Neural-network predictions for real and hypothetical materials (not calculations).

Task: estimate the ML-r2SCAN meta-GGA result for Y2Sr3SF10 (space group Cmce) (temp. 300 K).
Answer: lattice thermal diffusivity 0.85 mm²/s

Q: What does ML-r2SCAN meta-GGA give for BaLi2SnS4 (space group I222) (at 300 K)?
A: The lattice thermal diffusivity is 1.15 mm²/s.

Task: estimate the ML-r²SCAN+U result for MnK2O3 (space group Cmce) (temp. 300 K).
Answer: lattice thermal diffusivity 0.79 mm²/s

Task: estimate the ML-r2SCAN meta-GGA result for Cd2PrKS4 (space group R3c) (temp. 300 K).
Answer: lattice thermal diffusivity 1.02 mm²/s

Q: What does ML-r2SCAN meta-GGA give for MgHgSn2S6O24 (space group R3) (temp. 300 K)?
A: The lattice thermal diffusivity is 0.43 mm²/s.

Q: What does ML-r2SCAN meta-GGA give for BaAs2O6 (space group P-31m) (temp. 300 K)?
A: The lattice thermal diffusivity is 5.2 mm²/s.

Task: estimate the ML-r²SCAN+U result for Cu2Fe3In3MgO12 (space group P1) (temp. 300 K).
Answer: lattice thermal diffusivity 2.93 mm²/s

Q: What does ML-r2SCAN meta-GGA give for HfOS (space group P213) (at 300 K)?
A: The lattice thermal diffusivity is 4.1 mm²/s.

Task: estimate the ML-r2SCAN meta-GGA result for Pt3Pd2Y10Ca5O30 (space group P2_1/m) (temp. 300 K).
Answer: lattice thermal diffusivity 1.45 mm²/s

Q: What does ML-r²SCAN+rVV10 give for AgHg2AlTe4 (space group I-42m) (at 300 K)?
A: The lattice thermal diffusivity is 0.41 mm²/s.

Task: estimate the ML-r²SCAN+rVV10 result for Na3Mg2TaCdSe7 (space group P-43m) (at 300 K).
Answer: lattice thermal diffusivity 0.63 mm²/s

Q: What does ML-r²SCAN+U give for Zn2CoO4 (space group I-42d) (at 300 K)?
A: The lattice thermal diffusivity is 4.1 mm²/s.

Task: estimate the ML-r2SCAN meta-GGA result for Nb2BaO6 (space group Pbam) (temp. 300 K).
Answer: lattice thermal diffusivity 1.56 mm²/s

Task: estimate the ML-r2SCAN meta-GGA result for GaGeO4B (space group Pnma) (temp. 300 K).
Answer: lattice thermal diffusivity 2.78 mm²/s

Q: What does ML-r²SCAN+U give for Ba2ZnAs2O6 (space group C2/m) (at 300 K)?
A: The lattice thermal diffusivity is 0.80 mm²/s.

Task: estimate the ML-r2SCAN meta-GGA result for NbCa3O5 (space group C2/m) (temp. 300 K).
Answer: lattice thermal diffusivity 2.31 mm²/s